- SrFeN3 (Cmcm), (023) surface: ML-DFT (r2SCAN) work function 3.04 eV